Formula & Theory & Electron barrier [eV] \\
\hline
Pt (001)/LaInO₃ (010) & ML-r2SCAN+rVV10 with HSE06 band edges & 2.39 \\
Tl (0001)/β-gallia-structured Ga₂O₃ (010) & ML-r2SCAN+rVV10 with HSE06 band edges & 1.15 \\
CuPd(110) on BN(110) (zinc blende structure) & ML-r2SCAN+rVV10 with HSE06 band edges & 3.00 \\
TiN (001)/Nb₂O₅ (110) & ML-r2SCAN+rVV10 with HSE06 band edges & 0.55 \\
Ni (001)/BaO (110) & ML-r2SCAN+rVV10 with HSE06 band edges & 0.67 \\
Cd (0001)/KCl (110) & ML-r2SCAN+rVV10 with HSE06 band edges & 2.63 \\
Cu₃Au (111)/La₂SiO₅ (100) & ML-r2SCAN+rVV10 with HSE06 band edges & 3.01 \\
Al (001)/La-terminated La₂SiO₅ (010) & ML-r2SCAN+rVV10 with HSE06 band edges & 1.79 \\
In (101)/Ti-terminated PbTiO₃ (100) & ML-r2SCAN+rVV10 with HSE06 band edges & 0.61 \\
Pb (111)/KCl (110) & ML-r2SCAN+rVV10 with HSE06 band edges & 2.77 \\
CuAu (101)/YPO₄ (100) & ML-r2SCAN+rVV10 with HSE06 band edges & 3.91 \\
Co(0001) on SrMoO4(001) (scheelite structure) & ML-r2SCAN+rVV10 with HSE06 band edges & 0.98 \\